Estimated by a model fitted to DFT

With ML-estimated HSE06, we obtain for P on In's site next to interstitial O in bixbyite In2O3 a reaction energy gain for P_In(+2) + O_i(-2) → P_In–O_i(0) of 2.45 eV.
With estimated HSE06, we obtain for the Be_Si-C_i pair in silicon a binding energy (positive if they attract) (Be_Si(-2) + C_i(+1) + h⁺ → Be_Si–C_i(0)) of 2.46 eV.
Calculations on the first-neighbour pair formed by Ga substituting for Al and Ta on the Al sublattice in α-Al2O3 with ML-HSE06 yield a binding energy with pair and constituents neutral of 0.23 eV.
With ML-estimated HSE06, we obtain for the Be-on-Sn substitution adjacent to the N-on-O substitution in tetragonal rutile SnO2 a charge-conserving binding energy for Be_Sn(+1) + N_O(+4) → Be_Sn–N_O(+5) of 3.92 eV.
With surrogate HSE06, we obtain for a complex of Al replacing a Ga atom and a Be_Ga substitution in ZB GaAs a complex binding energy, Al_Ga(0) + Be_Ga(-1) → Al_Ga–Be_Ga(-1) of -0.02 eV.
Calculations on the N-on-O substitution with B at a site normally held by Zr as its nearest neighbour in Hf0.5Zr0.5O2 in hafnia's polar orthorhombic form, with Hf and Zr in alternate (001) planes with ML-estimated HSE06 yield a fixed-charge binding energy for B_Zr(0) + N_O(+3) → B_Zr–N_O(+3) of 3.73 eV.
With ML-HSE06, we obtain for Ca at a Hf site beside As at an O site in monoclinic HfO2 a binding energy with the Fermi level at mid-gap of 0.17 eV.
With ML-HSE06, we obtain for La on Mo's site next to P on S's site in bulk 2H-MoS2 a fixed-charge binding energy for La_Mo(0) + P_S(-1) → La_Mo–P_S(-1) of 0.35 eV.
With ML-predicted HSE06, we obtain for the Mg_Zr-Si_O pair in monoclinic ZrO2 a binding energy of the pair in charge state +4 of 3.84 eV.
With surrogate HSE06, we obtain for the H_i-Ni_i complex in anatase (TiO2) a binding energy (positive if they attract) (H_i(+1) + Ni_i(0) → H_i–Ni_i(+1)) of 0.15 eV.
Calculations on a complex of a C atom occupying a Ga site and Cu on the Ga site in hexagonal GaN with ML-estimated HSE06 yield a binding energy of the 0 complex of 1.11 eV.
Calculations on one O atom in an interstitial position and N on the O sublattice on neighbouring sites in α-quartz SiO2 with ML-estimated HSE06 yield an equilibrium binding energy at the conduction band's bottom of -1.53 eV.
With ML-predicted HSE06, we obtain for a complex of F at a site normally held by C and the K_i defect at nearest-neighbour separation in 4H-SiC [P63mc] a fixed-charge binding energy (q = 0) of 1.92 eV.
With surrogate HSE06, we obtain for a Ga atom occupying an In site next to Nb substituting for In in ZB InP a Fermi-level-dependent binding energy at the valence band's top of -0.01 eV.
With surrogate HSE06, we obtain for a complex of Hf occupying one Zn site and substitutional Mg on the Zn site at nearest-neighbour separation in wurtzite ZnO [P63mc] a binding energy of the complex formed via Hf_Zn(+2) + Mg_Zn(0) → Hf_Zn–Mg_Zn(+2) of 0.02 eV.
With ML-predicted HSE06, we obtain for a nearest-neighbor pair of a C interstitial and a Hf atom occupying an Y site in cubic Y2O3 [Ia-3] a binding energy for all-neutral constituents of 2.29 eV.
Calculations on the F_O-Na_i complex in hexagonal La2O3 with ML-predicted HSE06 yield a binding energy for F_O(+1) + Na_i(+1) → F_O–Na_i(+2) of -0.1 eV.
With ML-predicted HSE06, we obtain for a vacancy on the Te sublattice directly beside substitutional Ga on the Te site in zinc-blende ZnTe a binding energy of the +2 complex of 0.36 eV.
With surrogate HSE06, we obtain for the Mg_Ge substitutional defect and In substituting for Ge side by side in quartz-type GeO2 a fixed-charge binding energy (q = 0) of 1.61 eV.
With ML-HSE06, we obtain for interstitial Fe directly beside one Ge atom in an interstitial position in SiGe, ordered as zinc blende (the real alloy is random) a binding energy with pair and constituents neutral of 0.61 eV.
Calculations on the first-neighbour pair formed by C occupying one O site and the Ga_Mg substitutional defect in rock-salt MgO with estimated HSE06 yield a pair binding energy at total charge +7 of -2.01 eV.
Calculations on a complex of Ge at a site normally held by Al and Se on the N sublattice at nearest-neighbour separation in wurtzite AlN [P63mc] with ML-estimated HSE06 yield a binding energy (positive if they attract) (Fermi level at the valence band's top) of -0.63 eV.
Calculations on the Cu_i-F_i pair in β-Ga2O3 with ML-HSE06 yield a binding energy, neutral complex from neutral partners of 3.59 eV.
Calculations on an extra, interstitial C atom next to a Li interstitial in diamond-cubic Ge with ML-HSE06 yield a pair binding energy (C_i(0) + Li_i(+1) → C_i–Li_i(+1)) of 0.65 eV.